Estimates, from a fitted model

For each compound: ML-estimated direct band gap [electronvolts]; ML-estimated band-gap energy [electron-volts]
Mg2SbN3 | 3.34 2.8
KEr2Cu3S5 | 2.48 2.3
Zn3Ag2Si2Se8 | 2.66 2.5
Nb2Cd3S8 [R-3c] | 2.13 1.8
TiReO4 | 0.78 0.67
Ge0.24Sn0.76S | 1.36 1.3
CsSnSbSe4 | 1.80 1.6
In0.18Sn0.82S | 1.45 1.3
Co(GeP)3 | 1.04 0.9
trigonal Rb2B2Pd [P-3m1] | 1.81 1.8
Li4O3 | 5.11 4.3
La3TiAgSe7 | 1.63 1.4
SbNO | 3.03 2.6
K2Sr3Si2Se8 | 3.23 3.0
BiSiS3 | 1.84 1.3
monoclinic As3Si3Rh [Cm] | 1.35 1.2
CdIn2GeP4 [I-42m] | 1.78 1.5
P2Se3S2 | 2.27 2.4
KBaTaS4 | 3.02 3.0
orthorhombic Li2CdBr4 [Cmmm] | 4.70 4.7
Hf0.04Al0.96InP2 | 2.51 2.3
HgSiN2 | 2.92 2.6
Al2Cl2(CN2) | 5.97 5.3
BaLuAgSe3 | 2.36 2.1